Estimates, from a fitted model

# ML-estimated Debye temperature Θ_D [K]; ML-estimated melting point [K]; ML-estimated enthalpy of formation [eV/atom]; ML-estimated bulk modulus [gigapascals]
Al3 S8: 320 913 -0.89 26
EuSi₂Pd₁.₇Au₀.₃: 260 1598 -0.82 110
orthorhombic Ag1 Ho1 S4 Si1 [Imma]: 260 1309 -1.25 59
cubic Co1 Mn2 [Fd3̄m]: 440 1532 -0.12 130
Al12 Nb21 Sb14: 350 1812 -0.42 130
Hf1 I1 Ti1 V1 Zr1: 250 1575 -0.47 80
SrCo₀.₁₈Ni₁.₈₂As₂: 250 1397 -0.68 63
cubic Os4 P12 Sr1 [Im3̄]: 500 1810 -0.61 180
trigonal Ga1 Se3 Sn1 [P3̄1m]: 190 962 -0.54 34
Rh1 Sb1 Ti1: 330 1792 -0.88 140
Cr2 Ta9 Zn3: 310 2011 -0.07 190
K3MgAl2F11: 460 1141 -3.69 59
LiNi0.89Zn0.11: 380 908 -0.09 71
Zn₀.₇Fe₀.₃S: 320 1587 -0.87 68
B2 La3 N3 Zn2: 350 1667 -1.13 110
Ce1 Cu2 P2: 320 1488 -0.84 100